Properties predicted by machine learning for possibly hypothetical materials (not simulated directly).

Q: What does ML-r2SCAN, quasi-harmonic to first order give for trigonal Ge20RuTe2 [P-3m1]?
A: The mean linear thermal expansion at 300 K by r2SCAN is 7.4 10⁻⁶/K.

Task: estimate the ML-r2SCAN, quasi-harmonic to first order result for trigonal Al3Ca6Sc [P-31c].
Answer: mean linear thermal expansion at 300 K by r2SCAN 16.4 10⁻⁶/K